# A fitted model's guesses

Al (aluminum) (I4/mmm), W as a dilute alloying solute by ML-DFT (r2SCAN) => heat of solution ΔH_sol from the pure element 0.1 eV
double perovskite Sr2CaMoO6, interstitial hydrogen (H_i), at the defect's most favorable μ limit by ML-r2SCAN with HSE06 band edges (remark: further charges may be stable) => formation energy for E_F in the middle of the band gap -0.4 eV
C-B-Si-N glass (28 at.% B, 13 at.% Si and 10 at.% N, balance C, mass density 3.048 g cm⁻³) by ML-r2SCAN+rVV10 (remark: a learned potential made the glass) => formation energy 0.2 eV atom⁻¹
crystalline Hf3PtN4 in contact with a-HfO2, interfacial oxygen 2 nm⁻² by ML-DFT (r2SCAN) (remark: a learned potential made the glass) => unrelaxed interfacial separation energy per unit area 4.4 J m-2
Pna21 LiB3O5(100) on C2/m Ga2O3(100) by ML-r2SCAN+rVV10 (remark: this method failed a lab check) => ideal work of separation 0.7 J m-2
S0.63Te0.14Ga0.13Ge0.1 glass by an ML model of a learned potential => density 3.3 g cm⁻³
Bi6 O18 Te1 Ti3 (P1), substitutional tantalum impurity at the titanium site (Ta_Ti), at the defect's most favorable μ limit by ML-r2SCAN with HSE06 band edges (remark: further charges may be stable) => formation energy for E_F in the middle of the band gap -0.1 eV
Ag1 F2 O2 (C2/m) by ML-r2SCAN+rVV10 => hole mass 6 m_0
Bi2 Ge1 O12 Sn1 Te2 (C2/c) by ML-hybrid DFT (HSE06) => clamped-ion dielectric permittivity ε(∞) 4.7
B1 O8 V3 Zn2 (R-3) by ML-r2SCAN+U => hole mass 11 m_0
CuGa2AsSe2 (I-4m2), C on As's site by ML-hybrid DFT (HSE06) (remark: further charges may be stable) => ε(0/1-) − E_v 0.0 eV
Ba1 Cr2 O5 Pb1 (P1) by ML-r2SCAN+U+rVV10 => electron effective mass 1.8 m_0
LiLa4NiO8 (Cmmm) by ML-DFT (r2SCAN) => static dielectric constant ε_0 38
Cr-doped Cu at 500 K by ML-DFT (r2SCAN) => GB segregation free energy -0.3 eV
Mn1 Pd7 Sb2 Te2 (I4/mmm), (001)-oriented surface by ML-RPBE => ΔE_H (RPBE) 0.3 eV
Hf1 Ir3 Re1 Rh17 Ta12 (P4/mmm), (112)-oriented surface by ML-DFT (r2SCAN) => surface energy γ 2.6 J m-2
Ag2 Al3 Zn2 (C2/m) by ML-DFT (r2SCAN) => bulk elastic modulus 94 GPa
La3 Na3 O40 Si14 Sr6 (P-42m) by ML-DFT (r2SCAN) => hole mass 10 m_0
In1 N5 Ti4 (C2/m) by ML-DFT (r2SCAN) => ΔE_f -1.5 eV atom⁻¹
Li1 Mo1 O6 V1 (C2/m), for T = 300 K by ML-DFT (r2SCAN) => lattice thermal conductivity without isotope scattering 1.9 W/(m·K)
B1 Bi1 Mn1 Y2 (P4/mmm) by ML-r2SCAN, quasi-harmonic to first order => α_V/3 at 300 K (r2SCAN) 11 ×10⁻⁶ K⁻¹
YMn7BiP7Pd8 (P3m1) by ML-DFT (r2SCAN) => ω_p 2.3 eV
silicon yttrium magnesium oxynitride glass (Si0.49Y0.33Mg0.18O1.143N0.341) by ML-DFT (r2SCAN) (remark: a learned potential made the glass) => predicted E_g including tail states 3.6 eV
Ti5Se4(100)/BeS(110) contact by ML-r2SCAN+rVV10 with HSE06 band edges (remark: this method failed a lab check) => φ_Bn 0.8 eV
CdGa2S4 (cadmium thiogallate) (I-4), cadmium-on-gallium antisite (Cd_Ga) by ML-DD-RSH-CAM (remark: further charges may be stable) => ε(1+/0) − E_v 0.6 eV
junction between Cd0.0625Mg0.9375S and In0.875Al0.125As0.625Sb0.375, pseudomorphic on In0.28Ga0.72As(001) by ML-HSE06 + SOC (remark: this method failed a lab check) => conduction band lineup (In0.875Al0.125As0.625Sb0.375 measured from Cd0.0625Mg0.9375S) -0.8 eV
HfSO3 (2L) by ML-r2SCAN+rVV10 (remark: this method failed a lab check) => W_sep 0.38 J m-2
Ag(100)/1L Sb2Te3 junction by ML-r2SCAN+rVV10 with HSE06 band edges (remark: this method failed a lab check) => φ_Bn -0.3 eV
1T-GeS2 bilayer by ML-r2SCAN+rVV10 (remark: this method failed a lab check) => W_sep 0.24 J m-2
Ti in Ni at 750 K by ML-DFT (r2SCAN) => GB segregation free energy -0.4 eV
Ca2V5O9 (P4/mmm), (100) surface by ML-DFT (r2SCAN) => surface energy γ 1.4 J m-2
Ga2 La2 O11 Sr5 (R3m) by ML-r2SCANh => static dielectric constant ε_0 18